Estimates from a network trained on simulations for real and hypothetical materials (not simulated directly).

Mg₆CuIn₂ (space group P6̄2m)
functional: ML-DFT-r2SCAN
B0: 48.4 GPa

Rb₂Zn₅Hg₂PbSe₉ (space group C2/m)
functional: ML-r2SCAN+rVV10
B0: 39.1 GPa

Ba₂RhAu₂ (space group P4/mbm)
functional: ML-DFT-r2SCAN
B0: 50.6 GPa

BaLa2In2Se7 (space group Pbam)
functional: ML-DFT-r2SCAN
B0: 52 GPa

GaSiSbSe (space group R3m)
functional: ML-r2SCAN+rVV10
B0: 32.8 GPa

HfTlIn₃P₃F₂₃ (space group P1̄)
functional: ML-r2SCAN+rVV10
B0: 16.4 GPa

HfMnInAs₄ (space group P1)
functional: ML-DFT-r2SCAN
B0: 62 GPa

Ca₉Zn₂In₃Ru₅Au₆ (space group P4₂/mmc)
functional: ML-DFT-r2SCAN
B0: 72 GPa

Sr₆Zn₄Ga₅IrPd₂ (space group C2)
functional: ML-DFT-r2SCAN
B0: 45.5 GPa

(NO₂)BiF₆ (space group Cmmm)
functional: ML-r2SCAN+rVV10
B0: 23.9 GPa

ScCd₂BiAs (space group I4/mmm)
functional: ML-r2SCAN+rVV10
B0: 62 GPa

Ba₂GaCo₆Pd₁₆ (space group P4/nbm)
functional: ML-DFT-r2SCAN
B0: 120 GPa

P₂SeS₂ (space group P2₁/c)
functional: ML-r2SCAN+D4
B0: 17.5 GPa

C₃H₇NiNO₆ (space group Pna2₁)
functional: ML-r2SCAN+U+rVV10
B0: 32.0 GPa

ThTi₆N₂ (space group P4̄2₁m)
functional: ML-DFT-PBEsol
B0: 147 GPa

monoclinic LaCu₆
functional: ML-DFT-PBEsol
B0: 114 GPa

Na₂Sr₃Nd₂Sb₁₅O₃₁ (space group P1)
functional: ML-r2SCAN+rVV10
B0: 40.4 GPa

BeAl2GeN4 (space group Pmn21)
functional: ML-DFT-r2SCAN
B0: 208 GPa

Y₄Ti₃S (space group P3m1)
functional: ML-DFT-r2SCAN
B0: 59 GPa

SrCaTa₃VSi₈O₂₈ (space group P1)
functional: ML-DFT-r2SCAN
B0: 75 GPa

RuAs₂ (space group Cmce)
functional: ML-DFT-r2SCAN
B0: 164 GPa

Hf₂V₉Cr₄Rh₃ (space group I222)
functional: ML-DFT-r2SCAN
B0: 175 GPa

Li8Ta2Nb2S7O7 (space group P-1)
functional: ML-r2SCAN+U
B0: 52 GPa

Rh₂WO₆ (space group P4₂/mnm)
functional: ML-DFT-r2SCAN
B0: 258 GPa